| crystal | method | remark | ΔEc (CaSnO3 relative to K0.5Ag0.5NbO3) [eV] |
|---|---|---|---|
| interface of Ag0.5K0.5NbO3 with calcium stannate, strained to PbSn0.5Ti0.5O3 (001) | an ML model of a dielectric-dependent hybrid + SOC | this method failed a lab check | 1.0 |